Machine-learning estimates, not calculations

Within ML-HSE06 hybrid DFT, a complex of calcium incorporated on the silicon sublattice and hafnium incorporated on the silicon sublattice (Ca<sub>Si</sub>–Hf<sub>Si</sub>) in beta-silicon nitride (P6<sub>3</sub>/m) (remark: shallow levels aren't counted) is found to have a (+1/0) defect level above the top of the valence band of 0.28 eV.
Within surrogate HSE06 hybrid DFT, a complex of scandium incorporated on the copper sublattice and silicon incorporated on the copper sublattice (Sc<sub>Cu</sub>–Si<sub>Cu</sub>) in cuprite (cuprous oxide) is found to have a binding energy E<sub>b</sub> (isolated defects minus complex) for E<sub>F</sub> at the CBM of 0.05 eV.
Interstitial Co next to interstitial Cu in alpha-Al2O3 (R-3c) was studied in ML-HSE06 hybrid DFT (remark: shallow levels aren't counted), where its (+1/0) defect level above the top of the valence band equals 6.32 eV.
A complex of cadmium incorporated on the hafnium sublattice and lutetium incorporated on the hafnium sublattice (Cd<sub>Hf</sub>–Lu<sub>Hf</sub>) in monoclinic hafnium oxide (P2<sub>1</sub>/c) was studied in ML-HSE06 hybrid DFT, where its binding energy E<sub>b</sub> (isolated defects minus complex) for Cd<sub>Hf</sub>[0] + Lu<sub>Hf</sub>[0] -> (Cd<sub>Hf</sub>–Lu<sub>Hf</sub>)[0] equals 0.84 eV.